These notes report only estimates from a machine-learned model of what the named methods would give, not calculations or measurements. Some random noise has been added.

Evaluating the binding energy Eb for neutral pair from neutral constituents (energy cost of separating the pair) for a defect pair of interstitial C and a Sn atom occupying a Ge lattice site in zincblende Si0.5Ge0.5 (an ordered alloy) with ML-estimated HSE06 hybrid DFT gives 0.0 eV.
Using ML-estimated HSE06 hybrid DFT, we find that the E_bind for neutral pair from neutral constituents (> 0 is attractive) for the ruthenium-beryllium pair (Ru_Si–Be_Si) in Si is about 0.80 eV.
The ML-estimated HSE06 hybrid DFT prediction for the binding energy (neutral defects, energy cost of separating the pair) of a Cr interstitial defect complexed with a B interstitial defect in α-Ge is about 1.9 eV.
ML-estimated HSE06 hybrid DFT predicts the E$_{b}$ (neutral pair from neutral constituents, energy cost of separating the pair) for the tin-copper pair (Sn$_{\mathrm{Ge}}$–Cu$_{\mathrm{i}}$) in Ge to be 0.4 eV.
Method: ML-estimated HSE06 hybrid DFT; property: binding energy (positive if they attract) (between neutral defects); structure: a S dopant on a Si site complexed with a F dopant on a Ge site in zincblende SiGe (long-range-ordered alloy); value: 2.3 eV.
In the ML-estimated HSE06 hybrid DFT description of Sc on Si's site next to interstitial Ag in diamond cubic Si (Fd-3m), the binding energy Eb for neutral defects (> 0 is attractive) is 3.0 eV.
Evaluating the pairing energy for neutral defects (positive means attraction) for Ru_i–H_Si in zinc-blende SiGe (F-43m, cubic, ordered alloy phase) with ML-estimated HSE06 hybrid DFT gives 2.85 eV.
The table lists the ML-estimated HSE06 hybrid DFT complex binding energy (positive means attraction) for neutral pair from neutral constituents for an Ag–Pt defect pair (Ag_Si–Pt_i) in zinc-blende SiGe (F-43m, no. 216, long-range-ordered alloy) as 1.5 eV.
The ML-estimated HSE06 hybrid DFT data give the incremental interstitial binding energy for germanium containing an extra cobalt atom between lattice sites attached to the vacancy-centred AlV cluster (remark: all defects neutral) as about 3.17 eV.
The ML-estimated HSE06 hybrid DFT association energy for neutral pair from neutral constituents (positive means attraction) for Cu on a lattice site next to Be on a lattice site in α-Ge is about 0.91 eV.
System: an oxygen substitutional paired with a hafnium substitutional in diamond cubic Si; functional: ML-estimated HSE06 hybrid DFT; E_bind (neutral pair from neutral constituents, energy cost of separating the pair): 2.7 eV.
In ML-estimated HSE06 hybrid DFT, the total neutral-cluster binding energy associated with a vacancy with one As and two Mg on neighbouring lattice sites in diamond-cubic Ge (Fd-3m) is 4.2 eV.
Applied to a pair made of an interstitial Li atom and a substitutional Br impurity at the Ge site (Li_i–Br_Ge) in zincblende SiGe (F-43m, No. 216, alloy in an ordered configuration), ML-estimated HSE06 hybrid DFT gives the association energy (positive means attraction) for neutral pair from neutral constituents as about 1.06 eV.
We report the ML-estimated HSE06 hybrid DFT association energy for neutral defects (positive if bound) for the (N_Si + Hf_Ge) complex in zinc blende Si0.5Ge0.5 (long-range-ordered alloy) as 2.82 eV.
